Estimated by a model fitted to DFT

formula  system  theory  binding energy for N_O(+4) + v_Hf(0) → N_O–v_Hf(+4) [eV]
monoclinic HfO2  N substituting for O next to a missing Hf atom  ML-HSE06  4.93